ML-r2SCAN gives hexagonal Al9Bi3SrO19 (P63/mmc) a ΔEf of -2.85 eV per atom. ML-r2SCAN predicts that CaNiGe (P42/mmc) has a ΔEf of -0.55 eV per atom. ML-r2SCAN predicts that tetragonal VBeLiO4 (I-4) has a ΔEf of -2.65 eV per atom. ML-r2SCAN gives monoclinic Nb2TiZrSb2O12 (Pm) a ΔEf of -2.67 eV per atom. ML-r2SCAN+rVV10 predicts that monoclinic N15H14O7 (P21) has a ΔEf of -0.25 eV per atom. ML-r2SCAN+rVV10 predicts that orthorhombic Ru2Pr5Te2 (Cmce) has a ΔEf of -0.87 eV per atom. ML-r2SCAN+rVV10 predicts that orthorhombic Y2SrSe4 (Pnma) has a ΔEf of -2.30 eV per atom. ML-r2SCAN gives tetragonal Zr12Mn2RuO32As (I-42m) a ΔEf of -3.15 eV per atom.